Surrogate-model predictions

* ZrN(100) on top of RuO2(100): surrogate r²SCAN+rVV10 work per unit area to separate the interface into two free surfaces 3.1 J/m²
* Be(10-11) on top of TaSi2(0001): surrogate r²SCAN+rVV10 work per unit area to separate the interface into two free surfaces 3.2 J/m²
* Cu(001) on VB(111) (CrB structure): surrogate r²SCAN+rVV10 (remark: this method has passed no lab check, and failed one on pairs that react) reversible work per unit area to separate the interface into two free surfaces 3.8 J/m²
* W2C(101) on top of ZrCl2(0001): surrogate r²SCAN+rVV10 (remark: this method failed a lab check: work of separation) work per unit area to separate the interface into two free surfaces 0.5 J/m²
* Mo3B2(100) on top of Ag3Sn(100): surrogate r²SCAN+rVV10 work per unit area to separate the interface into two free surfaces 2.7 J/m²
* Ir(111) on top of GaAs(110): surrogate r²SCAN+rVV10 (remark: this method failed a lab check: work of separation) work per unit area to separate the interface into two free surfaces 2.5 J/m²
* ScAl3(110) on top of VIr3(100): surrogate r²SCAN+rVV10 work per unit area to separate the interface into two free surfaces 4.6 J/m²
* P42/mnm MnO2(100) on I4/mmm Bi2O2Se(112): surrogate r²SCAN+rVV10 work per unit area to separate the interface into two free surfaces 0.8 J/m²
* Ag(110) on top of rhombohedral MoS2(0001): surrogate r²SCAN+rVV10 (remark: this method failed a lab check: work of separation) work per unit area to separate the interface into two free surfaces 0.8 J/m²
* TiW(100) [bcc (100)] on top of ZrSi2(010): surrogate r²SCAN+rVV10 work per unit area to separate the interface into two free surfaces 4.4 J/m²
* ZnCN2(110) on top of BeF2(10-10): surrogate r²SCAN+rVV10 work per unit area to separate the interface into two free surfaces 0.8 J/m²
* NbP(001) on top of Y6WO12(01-12): surrogate r²SCAN+rVV10 (remark: this method failed a lab check: work of separation) work per unit area to separate the interface into two free surfaces 2.1 J/m²